O7W2Zr (space group P21), migration of the oxygen interstitial, path: the easiest by ML-r2SCAN+rVV10 on a learned potential's paths -> diffusion barrier 0.86 eV
CoMo4S4Se4 (space group P3m1), sulfur vacancy (V_S) diffusion, path: the easiest by ML-r2SCAN on a learned potential's paths -> diffusion barrier 1.98 eV
BaNb2O6 (space group Pbam), Ba migration by the vacancy mechanism, charge: 2, path: the easiest by ML-r2SCAN on a learned potential's paths -> diffusion barrier 3.13 eV
Cu4InS10Sb3 (space group Pc), migration of the copper interstitial, ion charge: 1, path: the easiest by ML-HSE06 on a learned potential's paths -> diffusion barrier 0.28 eV
Ag2NpO10P2 (space group P3), oxygen vacancy (V_O) diffusion, ion charge: -2, path: the easiest by ML-r2SCAN on a learned potential's paths -> diffusion barrier 0.62 eV
Y2SbO5 (space group P21/c), Y migration by the vacancy mechanism, charge: 1, path: the easiest by ML-r2SCAN on a learned potential's paths -> diffusion barrier 2.34 eV
Al4Ir2RhSi2 (space group Cmmm), migration of the silicon interstitial, path: the easiest by ML-r2SCAN on a learned potential's paths -> diffusion barrier 0.84 eV
Al2As3In (space group I-4m2), arsenic vacancy (V_As) diffusion, ion charge: -3, path: the easiest by ML-HSE06 on a learned potential's paths -> diffusion barrier 1.68 eV
Rb4Ti8Tl2Ge2O25 (space group C2/c), Tl migration by the vacancy mechanism, charge: 1, path: the easiest by ML-HSE06 on a learned potential's paths -> diffusion barrier 1.85 eV
AlCa2NbO6 (space group Fm-3m), calcium vacancy (V_Ca) diffusion, ion charge: 2, path: the easiest by ML-r2SCAN on a learned potential's paths -> diffusion barrier 3.37 eV
wolframite-type O4WZn, oxygen vacancy (V_O) diffusion, ion charge: -2, path: the easiest by ML-HSE06 on a learned potential's paths -> diffusion barrier 1.11 eV
B3Ca3NbO14Si2 (space group P321), calcium vacancy (V_Ca) diffusion, ion charge: 2, path: the easiest by ML-HSE06 on a learned potential's paths -> diffusion barrier 1.75 eV
Ba3GeO (space group Pnma), migration of the barium interstitial, ion charge: 2, path: the easiest by ML-r2SCAN+rVV10 on a learned potential's paths -> diffusion barrier 0.05 eV
Co4FeTi3 (space group P4/mmm), titanium vacancy (V_Ti) diffusion, path: the easiest by ML-r2SCAN on a learned potential's paths -> diffusion barrier 1.16 eV
Cr3IrRh4 (space group I4/mmm), migration of the chromium interstitial, path: the easiest by ML-r2SCAN on a learned potential's paths -> diffusion barrier 0.77 eV
Ga8Mg2Ni (space group P4/mmm), migration of the gallium interstitial, path: the easiest by ML-r2SCAN on a learned potential's paths -> diffusion barrier 0.17 eV
Ca2CuO6Rh (space group P21/c), migration of the calcium interstitial, path: the easiest by ML-r2SCAN on a learned potential's paths -> diffusion barrier 0.60 eV
Ga3Te4 (space group R-3m), Te migration by the vacancy mechanism, path: the easiest by ML-r2SCAN+rVV10 on a learned potential's paths -> diffusion barrier 1.01 eV
O9P4 (space group R-3c), oxygen vacancy (V_O) diffusion, ion charge: 2, path: the easiest by ML-HSE06 on a learned potential's paths -> diffusion barrier 0.81 eV
BaAu2 (space group P6/mmm), Ba migration by the vacancy mechanism, path: the easiest by ML-r2SCAN on a learned potential's paths -> diffusion barrier 1.54 eV
Ca5O6Sr (space group C2/m), oxygen vacancy (V_O) diffusion, ion charge: -2, path: the easiest by ML-r2SCAN on a learned potential's paths -> diffusion barrier 1.62 eV
S3Y2 (space group Fddd), migration of the yttrium interstitial, ion charge: 3, path: the easiest by ML-r2SCAN on a learned potential's paths -> diffusion barrier 2.20 eV
Br4CdLiTl (space group Imma), lithium vacancy (V_Li) diffusion, ion charge: 1, path: the easiest by ML-HSE06 on a learned potential's paths -> diffusion barrier 0.31 eV
BiVO4 (space group I41/amd), O migration by the interstitial mechanism, path: the easiest by ML-HSE06 on a learned potential's paths -> diffusion barrier 1.25 eV
O3RuSr (space group R-3m), oxygen vacancy (V_O) diffusion, path: the easiest by ML-r2SCAN on a learned potential's paths -> diffusion barrier 1.61 eV
BaGa2O4 (space group Pnma), O migration by the vacancy mechanism, charge: -2, path: the easiest by ML-HSE06 on a learned potential's paths -> diffusion barrier 0.53 eV
SrCdO2 (space group Cmcm), Sr migration by the vacancy mechanism, charge: 2, path: the easiest by ML-r2SCAN on a learned potential's paths -> diffusion barrier 1.53 eV
In5Sr3 (space group P63/mcm), indium vacancy (V_In) diffusion, path: the easiest by ML-r2SCAN on a learned potential's paths -> diffusion barrier 0.55 eV
BN3Sr3 (space group P63/mmc), strontium vacancy (V_Sr) diffusion, ion charge: 2, path: the easiest by ML-r2SCAN on a learned potential's paths -> diffusion barrier 0.97 eV
Ba2Hf7O16 (space group R-3), barium vacancy (V_Ba) diffusion, ion charge: 2, path: the easiest by ML-r2SCAN on a learned potential's paths -> diffusion barrier 1.26 eV
Zr2TaSe6 (space group C2/m), Se migration by the interstitial mechanism, path: the easiest by ML-r2SCAN+rVV10 on a learned potential's paths -> diffusion barrier 0.49 eV
In2Mg4O3SrTe5 (space group R-3c), migration of the indium interstitial, ion charge: 3, path: the easiest by ML-r2SCAN on a learned potential's paths -> diffusion barrier 0.60 eV